ML estimates for possibly hypothetical materials:

* ordered InSb0.25P0.75 (space group P-4m2, No. 115), antisite antimony on the phosphorus sublattice (SbP): ML-HSE (remark: further charges may be stable) donor level (1+/0) above Ev 0.0 eV
* CaSe(100)/rhombohedral InSe(0001) interface: ML-r²SCAN+rVV10 with HSE06 band edges ΔEv (CaSe relative to InSe) 0.6 eV
* CaMgSn2As2P2O14 (space group P2/c), (11-1) surface, from the bulk band edges: ML-HSE ionisation energy 8.1 eV
* YTi3C4 (space group P31): ML-r²SCAN intrinsic resistivity at 300 K 50 μΩ cm
* Ba2Tc6S11 (space group R-3c, No. 167): ML-r²SCAN ΔHf -1.1 eV atom⁻¹
* Ag2Au9Ge (space group P4/mmm, No. 123): ML-r²SCAN bulk modulus B0 135 GPa
* ScIn3 on AlSb(001): ML-r²SCAN with HSE06 band edges (remark: this method failed a lab check) Ec − EF at the interface 0.7 eV
* Ir (space group Fm-3m), dilute Ru solute: ML-r²SCAN heat of solution ΔH_sol from the pure element -0.2 eV
* VNi6Ge (space group P4/mmm, No. 123): ML-r²SCAN plasma frequency 2.5 eV
* Si0.5625Ge0.4375/Si0.625Ge0.375 on Si(001): ML-HSE06 + SOC (remark: this method failed a lab check) ΔEc (Si0.625Ge0.375 relative to Si0.5625Ge0.4375) 0.0 eV
* TaSn2 (space group Pnma, No. 62), (0 0 1) surface plane: ML-RPBE WF 4.2 eV
* Mo7OsO16 (space group Pnma, No. 62), (1 1 1) surface plane: ML-r²SCAN E_surf 1.6 J/m²
* Zr2In (space group Pnma, No. 62): ML-r²SCAN+rVV10 bulk modulus B0 102 GPa
* SrO(100) on PdSb2(100), lattice match 3: ML-r²SCAN+rVV10 (remark: this method failed a lab check) W_sep 0.5 J/m²
* Al(001) coating on rock salt-type NbN(001): ML-r²SCAN+rVV10 (remark: this method failed a lab check) W_sep 1.7 J/m²
* Sc3MgCd4 (space group I4/mmm, No. 139), (2 1 3) surface plane: ML-r²SCAN E_surf 1.2 J/m²
* Rh(111) coating on TiAl-terminated antiperovskite-type Ti3AlC(001): ML-r²SCAN+rVV10 (remark: this method failed a lab check) W_sep 4.9 J/m²
* PO2 (space group Pmn21, No. 31), oxygen vacancy hopping, ion charge: 3, path: the easiest: ML-r²SCAN on a learned potential's paths activation barrier for hopping 0.8 eV
* LuNi2Al3 (space group P6/mmm): ML-optB86b-vdW predicted band-gap energy 0.0 eV
* Th2Ni (space group I4/mcm, No. 140), (1 1 2) surface plane: ML-r²SCAN WF 3.1 eV
* a-Hf25.4Si13.1O30.8N30.8: ML-r²SCAN with HSE06's shift (remark: a learned potential made the glass; this method failed a lab check) predicted E_Tauc 3.6 eV
* Ca2CdTe3 (space group Pnma): ML-r²SCAN conduction-band effective mass 0.5 m₀
* P6/mmm SrPd5(11-21) on C2/c MgGeO3(110): ML-r²SCAN+rVV10 with HSE06 band edges (remark: this method failed a lab check) Ec − EF at the interface 0.7 eV
* Ba7BiHf16O48 (space group P31m, No. 157): ML-HSE predicted band-gap energy 1.5 eV
* Sc(0001) coating on SiO2(111) (α-cristobalite type): ML-r²SCAN+rVV10 with HSE06 band edges Ec − EF at the interface 3.1 eV
* In4GeAs2S (space group C2): ML-r²SCAN+rVV10 bulk modulus B0 54 GPa
* In0.25Ga0.75P0.9375Sb0.0625–Si0.3125Ge0.65625Sn0.03125 heterointerface, coherently strained to (001)-oriented GaAs: ML-HSE06 + SOC (remark: this method failed a lab check) ΔEv (In0.25Ga0.75P0.9375Sb0.0625 relative to Si0.3125Ge0.65625Sn0.03125) -0.6 eV
* monolayer MoTe2 on VS2: ML-r²SCAN+rVV10 with HSE06 band edges (remark: this method failed a lab check) Ec − EF at the interface 1.3 eV
* Cs4Cd2ScVTe8 (space group P-42m, No. 111), (1 1 0) surface plane: ML-r²SCAN+rVV10 ionisation energy 3.5 eV
* Zr-Fe-Si-P metallic glass (35 at.% Fe, 13 at.% Si and 12 at.% P, balance Zr): ML-r²SCAN (remark: a learned potential made the glass) energy of formation ΔEf -0.5 eV atom⁻¹
* NaTaxSb1−xO3 (x = 0.25)–BaGeO3 heterointerface, coherently strained to (001)-oriented Ba0.5Sr0.5Zr0.75Hf0.25O3: an ML model of a dielectric-dependent hybrid + SOC (remark: this method failed a lab check) ΔEc (BaGeO3 relative to NaTa0.25Sb0.75O3) -1.2 eV
* amorphous HoYO3 on GaN: ML-r²SCAN with hybrid band edges (remark: a learned potential made the glass; this method failed a lab check; 4f levels left out) conduction-band offset ΔEc (HoYO3 relative to GaN) 1.3 eV